Values estimated by a neural network (not simulated directly)

Within ML-r2SCAN and HSE06, GdSc2CrO6 (P1) is found to have a largest clamped film e31f of 0.6 C/m².
Within ML-r2SCAN, MgB2S4 (Cc, #9) is found to have a largest clamped film e31f of 0.5 C/m².
BaCaMgSbAs (Cmc21, #36) was studied in ML-r2SCAN+rVV10 and r2SCAN, where its largest clamped film e31f equals 0.5 C/m².
GaScP2 (I-42d) was studied in ML-r2SCAN, where its largest clamped film e31f equals 0.21 C/m².
Within ML-r2SCAN, melilite-type Pr2Be2GeO7 is found to have a largest clamped film e31f of 0.24 C/m².
Cu4Ga3AlS8 (P1, #1) was studied in ML-r2SCAN, where its largest clamped film e31f equals 0.08 C/m².
Within ML-r2SCAN+rVV10 and r2SCAN, Ga2SiSe (I-42d, #122) is found to have a largest clamped film e31f of 0.4 C/m².
CaCd2OS2 (Cmc21, #36) was studied in ML-r2SCAN+rVV10 and r2SCAN, where its largest clamped film e31f equals 0.9 C/m².
Zn2SeS (I-42d) was studied in ML-r2SCAN+rVV10 and r2SCAN, where its largest clamped film e31f equals 0.05 C/m².
Within ML-r2SCAN+rVV10 and r2SCAN, Ca2CdHg2Te5 (I-4m2, #119) is found to have a largest clamped film e31f of 0.26 C/m².
Sc2Al3Ga5N10 (P21, #4) was studied in ML-r2SCAN, where its largest clamped film e31f equals 0.8 C/m².
Within ML-r2SCAN, CuTiO3 (copper titanate) (R3c, #161) is found to have a largest clamped film e31f of 2.4 C/m².
Within ML-r2SCAN, Ag3NbTe3S (R3m, #160) is found to have a largest clamped film e31f of 0.14 C/m².
Within ML-r2SCAN+rVV10 and r2SCAN, Mg3Y2Se6 (P-42m, #111) is found to have a largest clamped film e31f of 0.23 C/m².
Within ML-r2SCAN, Ca2Ti5N8 (Cc) is found to have a largest clamped film e31f of 1.6 C/m².
Ag3USe4 (P-43m, #215) was studied in ML-r2SCAN, where its largest clamped film e31f equals 0.19 C/m².